Properties predicted by machine learning for possibly hypothetical materials (not first-principles results)

With ML-r²SCAN+rVV10, we obtain for KNaAgPS4 (space group I-4) a m$_{h}$* of 1.15 mₑ.

Calculations on tetragonal MgMn$_{5}$O$_{8}$ (space group I$\bar{4}$m2) with ML-r²SCAN+U and HSE06 yield a low-frequency dielectric constant of 10.6.

With ML-r²SCAN with HSE06 band edges, we obtain for a Zr$_\text{Y}$ center in hexagonal yttrium trifluoride (space group P6$_{3}$/m) (remark: further charges may be stable) an ε(+/0) − E$_{v}$ of 7.74 eV.

With an ML model of a learned potential, we obtain for a-Ge–Se–S (45 at.% Ge, 32 at.% Se and 23 at.% S) a mass density (ρ) of 4.09 g/cm^3.

Calculations on NaTa0.25Sb0.75O3/K0.5Ag0.5NbO3 on NdGaO3(001) with an ML model of a dielectric-dependent hybrid + SOC (remark: this method failed a lab check) yield a barrier height for holes going from NaTa$_{0.25}$Sb$_{0.75}$O$_{3}$ to K$_{0.5}$Ag$_{0.5}$NbO$_{3}$ of -1.42 eV.

Calculations on the orthorhombic MgInAg$_{9}$Mo(011) surface (space group Amm2) with ML-DFT (PBEsol) yield a WF of 4.34 eV.

Calculations on the orthorhombic NiTiTe$_{2}$(110) surface (space group Cmce) with ML-r²SCAN+rVV10 yield a WF of 4.81 eV.

Calculations on the NiI$_{2}$ bilayer with ML-r²SCAN+rVV10 (remark: this method failed a lab check) yield a work of separation of 0.228 J/m2.

Calculations on La(001) on top of Y$_{2}$SiO$_{5}$(001) with ML-r²SCAN+rVV10 (remark: this method failed a lab check) yield a work of separation of 1.36 J/m2.

With ML-r²SCAN+rVV10, we obtain for monoclinic K$_{3}$BaTl$_{2}$SbS$_{6}$ (space group Cm) (remark: without LO-TO splitting) an ω$_{max}$(Γ) of 339 1/cm.

With ML-r2SCAN meta-GGA, we obtain for Co–Ag–Mo–B amorphous alloy (68 at.% Co, 27 at.% Ag, 3 at.% Mo and 2 at.% B) (remark: a learned potential made the glass; the modulus is about 15% above a fully relaxed glass's) an elastic modulus (E) of 98 GPa.

Calculations on a Ge$_\text{P}$ center in tetragonal MgBeSn$_{2}$P$_{4}$ (space group I$\bar{4}$) with ML-r²SCAN with HSE06 band edges (remark: further charges may be stable) yield an ε(0/-) − E$_{v}$ of 0.76 eV.